# Neural-network predictions for materials that may not exist

We ran ML-r2SCAN with HSE06 band edges on the 4H-SiC(0001̄)/NbCrN interface (remark: this method failed a lab check) and found that its electron barrier is 1.49 eV.
When P63/mmc TaS2(0001) on C2/m Ni3Sn4(001) is calculated with ML-r2SCAN+rVV10 (remark: this method failed a lab check), the work of separation is 1.10 J/m².
When glassy zirconium yttrium lanthanum oxide (Zr₀.₅Y₀.₃₄La₀.₁₆O₁.₇₅) is calculated with ML-r²SCAN (remark: a learned potential made the glass), the static dielectric constant is 22.5.
When SrAl10O16 (R3m) is calculated with ML-r²SCAN, the mean lattice thermal conductivity with one isotope of each element at 300 K by the Boltzmann equation in r2SCAN is 5.8 W/(m K).
When ordered Na₀.₅Li₀.₅TbO₂ (P1̄) is calculated with ML-r²SCAN, the electronic permittivity is 3.54.
We ran ML-r²SCAN on the (110) CdFe₂Ga surface (Fm3̄m) and found that its work function is 4.29 eV.
We ran ML-r²SCAN on RbSr₂(N₃)₅ (P2/c) and found that its shear modulus is 15.7 GPa.
When glassy (Te₀.₉Zr₀.₁)O₂ is calculated with ML-r2SCAN with HSE06's shift (remark: a learned potential made the glass; this method failed a lab check), the estimated Tauc gap is 3.58 eV.